A fitted model's guesses for real and hypothetical materials (not simulated directly).

- amorphous SiO2/HfO2 with a mixed-oxide dipole layer (50% Sc, 50% Y): ML-DFT-r2SCAN (remark: a learned potential made the glass; this method failed a lab check; the HfO2 is largely crystalline) threshold voltage shift ΔV_th -0.261 V